ML-r²SCAN+rVV10 gives orthorhombic K5SbSe4Br2 [Amm2, No. 38] an average electron effective mass of 1.0 m0.
ML-r²SCAN+rVV10 gives cubic Sr6Si2NF [Fm-3m, No. 225] a bulk modulus of 47 GPa.
ML-r2SCAN gives Cu3Ag2B4F21 [P-3m1] a bulk modulus of 44 GPa.
ML-r²SCAN with HSE06's shift predicts that a-Ge19.7Al7Ta6.7O66.6 (remark: a learned potential made the glass; this method failed a lab check) has a predicted Tauc optical gap of 5.0 eV.
ML-r²SCAN+rVV10 predicts that orthorhombic CsCuAl2Se4 [Ima2, No. 46] (remark: without LO-TO splitting) has a top zone-centre optical mode of 409 cm-1.
ML-r²SCAN+rVV10 with HSE06 band edges predicts that AlInP2(112) [zincblende (110)] with a MgO(100) overlayer has a valence band lineup (MgO measured from AlInP2) of -1.9 eV.
an ML model of an optimally tuned hybrid with spin-orbit coupling predicts that monoclinic ZrSi2N4 [Cc, No. 9] has a predicted energy band gap of 4.0 eV.
ML-r²SCAN+rVV10 gives CdSnP2(110) covered by ScPdSb(100), fit 2 (remark: this method failed a lab check) a work of interfacial separation of 1.3 J/m².
ML-r²SCAN+rVV10 with HSE06 band edges gives tetragonal BaTiO3(110) with an AlAs(110) overlayer, fit 2 a valence band lineup (AlAs measured from BaTiO3) of 3.1 eV.
ML-r²SCAN+rVV10 gives orthorhombic Rb2Au2ZrTe4 [C222, No. 21] an average electron effective mass of 0.5 m0.
ML-HSE06 predicts that FeRb2TeSe3 [P-1] has an ε_∞ of 5.4.
ML-r²SCAN+rVV10 with HSE06 band edges gives a Co_Sn center in monoclinic SrSn3S4 [Pm, No. 6] (optimal growth conditions for forming the defect) (remark: further charges may be stable) a defect formation enthalpy with the Fermi energy at midgap of 1.1 eV.
ML-r2SCAN gives SnTiO4 [P1] a static relative permittivity of 28.
ML-r²SCAN+rVV10 predicts that tantalum-silicon amorphous alloy (85 at.% Ta and 15 at.% Si) (remark: a learned potential made the glass) has a ΔE_f of 0.0 eV per atom.
ML-r²SCAN+rVV10 predicts that trigonal Li2La2Er3Ag3Te10 [P-3m1, No. 164] has a modulus of elasticity in shear of 19 GPa.
ML-r2SCAN gives the MgRh/AlGaSb2(001) metal-semiconductor junction an interface energy of -0.2 J/m².
ML-r2SCAN predicts that a (100)-oriented surface of tetragonal DyVO4 [I4_1/amd, No. 141] (remark: 4f levels left out) has an ionization energy of 7.6 eV.
ML-r²SCAN+rVV10 predicts that a-Si28.8Ca7.8B2.5Al2.1O31.7N27 (remark: a learned potential made the glass) has a density (d) of 2.7 g/cm³.
ML-r²SCAN+rVV10 gives Pm-3m SrMg(100) on Fm-3m Cu(100) (remark: this method failed a lab check) a work of interfacial separation of 2.3 J/m².
ML-r2SCAN gives tetragonal Zr2TiPd9 [P4/mmm, No. 123] a bulk modulus of 189 GPa.
ML-r²SCAN+rVV10 with HSE06 band edges gives MgSe(100) with a Cu2S(101) overlayer a valence band lineup (Cu2S measured from MgSe) of 0.5 eV.
ML-r2SCAN gives Ca2Ni3ReSb4 [I4mm] a heat of formation of -0.4 eV per atom.
ML-r2SCAN predicts that dilute-limit Ga incorporation in hexagonal Ti [P6_3/mmc, No. 194] has a solution energy relative to the elemental solute of -1.1 eV.
ML-r2SCAN predicts that orthorhombic CaY3InTe5 [Immm, No. 71] has a modulus of elasticity in shear of 26 GPa.
ML-r²SCAN+rVV10 predicts that amorphous germanium-silicon-antimony-sulfur (12 at.% Ge, 39 at.% Si, 26 at.% Sb and 23 at.% S) (remark: a learned potential made the glass) has a density (d) of 3.9 g/cm³.
ML-HSE06 with spin–orbit coupling gives In0.125Al0.875P/In0.3125Ga0.6875As0.9375P0.0625 on InP(001) (remark: this method failed a lab check) a valence band lineup (In0.125Al0.875P measured from In0.3125Ga0.6875As0.9375P0.0625) of -0.6 eV.
ML-r²SCAN+rVV10 with HSE06 band edges predicts that a Se_Sb center in monoclinic CsSbSe3 [P2_1, No. 4] (optimal growth conditions for forming the defect) (remark: further charges may be stable) has a defect formation enthalpy with the Fermi energy at midgap of 0.6 eV.
ML-r²SCAN+rVV10 gives Na2PtSeS [Imm2] a heat of formation of -1.0 eV per atom.
ML-r2SCAN predicts that a neutral v_Si center in orthorhombic Ru3Al2Si4 [Cmcm, No. 63] (Si-rich growth conditions) has an E_f of 1.2 eV.
ML-r²SCAN+rVV10 gives amorphous Al64Lu27Si9 oxide (remark: a learned potential made the glass) a ΔE_f of -3.3 eV per atom.
ML-PBEsol with spin–orbit coupling predicts that YPt2Al2 [I4/mmm] has a bulk resistivity at room temperature of 20 micro-ohm cm.
ML-r²SCAN with HSE06 band edges predicts that vanadium replacing Ga in orthorhombic CaGa2Se4 [Fddd, No. 70] (remark: further charges may be stable) has a (1+/0) charge transition level above the VBM of 0.7 eV.